ML-r2SCAN with HSE06's shift gives amorphous Al96Ba4 oxide (remark: a learned potential made the glass; this method failed a lab check) an estimated Tauc gap energy E_T of 5.60 eV.
ML-r2SCAN gives a-NiW (atomic ratio Ni:W = 60:40) (remark: a learned potential made the glass) a volumetric mass density of 14.34 g/cc.
ML-r2SCAN+rVV10 gives Ca2ZrS4 (Pnma, no. 62) a bulk modulus K of 55 GPa.
ML-r2SCAN+U and HSE06 predicts that double perovskite strontium nickel tungstate (I4/m, no. 87) has a static dielectric constant κ of 18.8.
ML-r2SCAN+rVV10 with HSE06 band edges gives Immm V3B4(001) on F-43m GaSb(110) (remark: this method failed a lab check) an n-SBH of 0.51 eV.
ML-r2SCAN+rVV10 with HSE06 band edges gives the 1L-HfS2/Ta(110) interface (remark: this method failed a lab check) an n-SBH of 0.50 eV.
ML-r2SCAN and HSE06 gives Cu2Sr7O9 (P-1, no. 2) a static dielectric constant κ of 13.7.
ML-r2SCAN+rVV10 with HSE06 band edges gives the Cu(110)/trigonal La2O3(0001) interface (remark: this method failed a lab check) an n-SBH of 1.95 eV.
ML-r2SCAN gives the Th8Ir(11-26) surface (R-3, no. 148) a vacuum work function of 3.28 eV.
ML-r2SCAN+rVV10 predicts that BiCuO2 (P21/m, no. 11) has an average lattice thermal conductivity κ_L at room temperature without isotope scattering (Boltzmann transport equation, r2SCAN) of 5.6 W/m·K.
ML-r2SCAN gives MnPt5 (P-62m, no. 189) a bulk modulus K of 234 GPa.
ML-r2SCAN predicts that Ca4Ir2SeO9 (P3m1, no. 156) (remark: without LO-TO splitting) has a highest Γ-point phonon frequency of 753 cm^-1.
ML-r2SCAN with HSE06 band edges gives the 3C-SiC(110)/PtBi interface (remark: this method failed a lab check) an n-SBH of 0.75 eV.
ML-r2SCAN predicts that Sc4Zr2Sn3C3 (C2/c, no. 15) has a formation energy from the elements of -0.82 eV atom⁻¹.
ML-r2SCAN predicts that the Sr2HgTe2(001) surface (P4/nmm, no. 129) has a surface energy σ of 0.18 J/m².
ML-r2SCAN predicts that Cd3HgC6O14 (P21/c, no. 14) (remark: without LO-TO splitting) has a highest Γ-point phonon frequency of 1642 cm^-1.
ML-r2SCAN gives melt-quenched amorphous LaAlSiOx (La:Al:Si = 43:40:17) (remark: a learned potential made the glass) an estimated electronic gap counting tail states of 4.26 eV.
ML-r2SCAN+rVV10 with HSE06 band edges predicts that Sm on the Cd site (Sm_Cd) in Hg3CdS4 (Pmn21, no. 31) (in the growth that favours it most) (remark: further charges may be stable) has a formation energy with the Fermi level at midgap of 0.36 eV.
ML-HSE06 gives Y3PbN4F (Pnma) an estimated band gap E_g of 1.78 eV.
ML-r2SCAN predicts that the (10-10) surface of Pt3Tl2 (P63/mmc) has a vacuum work function of 4.30 eV.
ML-r2SCAN with HSE06 band edges predicts that the InP(100)/CuZn interface (remark: this method failed a lab check) has an n-SBH of 0.38 eV.
ML-r2SCAN+U predicts that Ca2CoS3Cl (P21/m, no. 11) has an effective mass of a hole (m*_h) of 1.39 m0.
ML-r2SCAN with HSE06 band edges predicts that the Si(111)/Ni3B interface, with Zr segregation (remark: this method failed a lab check) has an n-SBH of 0.45 eV.
ML-r2SCAN with HSE06 band edges predicts that a Ga antisite on the Al site (Ga_Al) in Al4Ga6O15 (R3, no. 146) (remark: further charges may be stable) has a (+1/0) donor level above the valence band of 0.89 eV.